Rough figures, taken from calculations and perturbed at random

When C on O's site next to C on O's site in m-ZrO2 is calculated with approximate HSE06 (remark: a level of C_O–C_O may be missing), the CBM-referenced depth of ε(+2/+1) is 1.64 eV. We ran approximate HSE06 on a Ga_Hf substitution paired with a vacant O site in HfZrO4 (Pc) (an ordered alloy) and found that its -2/-3 ionization level above the VBM is 5.36 eV.